Estimates for ideal, clean interfaces

crystal, method, remark, ideal work of separation [J/m2]
hexagonal AuSn(101̄1) on cubic BaSnO₃(110), surrogate r²SCAN+rVV10, this method failed a lab check: work of separation, 1.45
B2 PrMg(110) on monoclinic MoO₂(101̄), surrogate r²SCAN+rVV10, -, 3.01